Task: estimate the ML-r²SCAN result for Mg3Sc4Cr3N9 [I4/m].
Answer: electron-phonon resistivity at 300 K 82 micro-ohm cm

Q: What does ML-PBEsol + spin-orbit coupling give for BiPtS3 [Pnma]?
A: The electron-phonon resistivity at 300 K is 121 micro-ohm cm.

Task: estimate the ML-PBEsol + spin-orbit coupling result for PdSn2 [Fm-3m].
Answer: electron-phonon resistivity at 300 K 12.5 micro-ohm cm

Task: estimate the ML-r²SCAN result for Dy3Nb4Al9Cu8 [P4mm].
Answer: electron-phonon resistivity at 300 K 34.0 micro-ohm cm

Q: What does ML-GGA-PBEsol give for Fe2As [P4/nmm]?
A: The electron-phonon resistivity at 300 K is 56 micro-ohm cm.

Q: What does ML-r²SCAN give for SbSc7O4 [R3m]?
A: The electron-phonon resistivity at 300 K is 133 micro-ohm cm.

Q: What does ML-r²SCAN give for ScCu3In3 [Pmmn]?
A: The electron-phonon resistivity at 300 K is 17.4 micro-ohm cm.

Task: estimate the ML-GGA-PBEsol result for TaAl18Zn6In6Ga2Co3 [I4/mmm].
Answer: electron-phonon resistivity at 300 K 28.3 micro-ohm cm

Task: estimate the ML-GGA-PBEsol result for Fe8B3O3 [P21212].
Answer: electron-phonon resistivity at 300 K 105 micro-ohm cm

Q: What does ML-GGA-PBEsol give for ordered Ta1.5Nb0.5Ni [P63/m]?
A: The electron-phonon resistivity at 300 K is 79 micro-ohm cm.

Task: estimate the ML-GGA-PBEsol result for CuIr3 [Pm-3m].
Answer: electron-phonon resistivity at 300 K 15.1 micro-ohm cm

Task: estimate the ML-r²SCAN result for Ti2VGa [P4/mmm].
Answer: electron-phonon resistivity at 300 K 61 micro-ohm cm